Properties predicted by machine learning for materials that may not exist (not simulated directly)

With ML-r²SCAN+U, we obtain for Sr4CoSbO8 in Cmmm, orthorhombic a hole effective mass m_h* of 3.1 m_e.
Calculations on Mg7Zn4SnO12 in P3m1, trigonal with ML-r²SCAN yield a hole effective mass m_h* of 1.8 m_e.
Calculations on KHoGa10Cu2Se18 in Imm2 with ML-r²SCAN+rVV10 yield a hole effective mass m_h* of 1.8 m_e.
Calculations on Cs4La3YSe8 in R-3m, rhombohedral with ML-r²SCAN+rVV10 yield a hole effective mass m_h* of 1.0 m_e.
Calculations on PaCdCoNiCl10 in Cm, monoclinic with ML-r²SCAN+U+rVV10 yield a hole effective mass m_h* of 9 m_e.
Calculations on Na2Sr2V2HO6 in C2/m with ML-r²SCAN+U yield a hole effective mass m_h* of 5 m_e.
Calculations on Zn2GaPN4 in I-4 with ML-r²SCAN yield a hole effective mass m_h* of 1.1 m_e.
With ML-r²SCAN+rVV10, we obtain for Rb7Se10 in R32, rhombohedral a hole effective mass m_h* of 11 m_e.